# Estimates from a network trained on simulations for materials that may not exist

When NdPO₄ (I4₁/a, No. 88) is calculated with ML-r2SCAN+U, the hole mass is 3.9 m_e.

We ran ML-r2SCAN+rVV10 on C₂₆H₃₀O₁₀ (P1̄, No. 2) and found that its hole mass is 9.2 m_e.

We ran ML-r2SCAN+rVV10 on InFCl₂ (P1̄, No. 2) and found that its hole mass is 3.7 m_e.

We ran ML-r2SCAN+rVV10 on Ca₆AsP₂Br₃ (P1̄, No. 2) and found that its hole mass is 2.20 m_e.